Q: What does ML-r2SCAN+rVV10 give for trigonal Cl2 Ge1 Pr1 Y1 (space group P3m1)?
A: The basal-plane hole effective mass is 0.85 m_0.

Q: What does ML-r²SCAN give for SrGa2PtO6 (space group R3)?
A: The basal-plane hole effective mass is 3.9 m_0.

Q: What does ML-r2SCAN+rVV10 give for trigonal Cl6 Ge1 K1 Li1 (space group P312)?
A: The basal-plane hole effective mass is 9.3 m_0.

Task: estimate the ML-r2SCAN+rVV10 result for trigonal Ca2 I2 S1 (space group P-3m1).
Answer: basal-plane hole effective mass 1.33 m_0

Task: estimate the ML-r²SCAN result for Cs3TbSb2O6 (space group P-3m1).
Answer: basal-plane hole effective mass 1.30 m_0

Task: estimate the ML-r2SCAN+rVV10 result for rhombohedral ordered SrTe0.5Se0.5 (space group R-3m).
Answer: basal-plane hole effective mass 0.58 m_0

Task: estimate the ML-r²SCAN result for CaMgMnP2 (space group P3m1).
Answer: basal-plane hole effective mass 0.97 m_0

Task: estimate the ML-r2SCAN+rVV10 result for tetragonal Ca1 F2 I2 Rb2 (space group I4/mmm).
Answer: basal-plane hole effective mass 1.87 m_0

Q: What does ML-r2SCAN+rVV10 give for trigonal Br1 Ca2 F1 O1 (space group P3m1)?
A: The basal-plane hole effective mass is 3.9 m_0.

Task: estimate the ML-r²SCAN result for Rb4KLiGa2F12 (space group R-3m).
Answer: basal-plane hole effective mass 18.4 m_0

Q: What does ML-r²SCAN give for tetragonal Cs2 F4 H1 (space group P4/mmm)?
A: The basal-plane hole effective mass is 14.7 m_0.

Q: What does ML-r2SCAN+rVV10 give for tetragonal H3C3S2 (space group P-4m2)?
A: The basal-plane hole effective mass is 4.8 m_0.

Task: estimate the ML-r2SCAN+rVV10 result for NaYCdCl6 (space group P-31c).
Answer: basal-plane hole effective mass 8.5 m_0

Q: What does ML-r²SCAN give for rhombohedral Ba1 O8 Se2 Tl2 (space group R-3m)?
A: The basal-plane hole effective mass is 3.00 m_0.

Q: What does ML-r²SCAN give for rhombohedral barium magnesium selenide BaMgSe2 (space group R-3m)?
A: The basal-plane hole effective mass is 1.10 m_0.

Task: estimate the ML-r2SCAN+rVV10 result for tetragonal strontium magnesium telluride Sr3MgTe4 (space group P4/mmm).
Answer: basal-plane hole effective mass 0.68 m_0

Task: estimate the ML-r²SCAN result for rhombohedral F6 Se1 Tl1 (space group R-3m).
Answer: basal-plane hole effective mass 2.66 m_0

Task: estimate the ML-r²SCAN result for tetragonal Bi2 F1 Gd1 O4 (space group I41cd).
Answer: basal-plane hole effective mass 1.23 m_0

Q: What does ML-r2SCAN+rVV10 give for rhombohedral potassium sodium bismuth bromide KNa2BiBr6 (space group R3)?
A: The basal-plane hole effective mass is 10.0 m_0.

Q: What does ML-r2SCAN+rVV10 give for HfNCl (space group R-3m)?
A: The basal-plane hole effective mass is 1.07 m_0.

Q: What does ML-r²SCAN give for tetragonal strontium actinium aluminum oxide Sr2AcAlO5 (space group I4/mcm)?
A: The basal-plane hole effective mass is 2.09 m_0.

Q: What does ML-r2SCAN+rVV10 give for Rb4PtP2 (space group R-3m)?
A: The basal-plane hole effective mass is 3.4 m_0.

Q: What does ML-r2SCAN+rVV10 give for rhombohedral strontium lead selenide SrPbSe2 (space group R-3m)?
A: The basal-plane hole effective mass is 0.46 m_0.

Task: estimate the ML-r2SCAN+U+rVV10 result for trigonal potassium tin vanadium bromide KSnVBr6 (space group P312).
Answer: basal-plane hole effective mass 3.03 m_0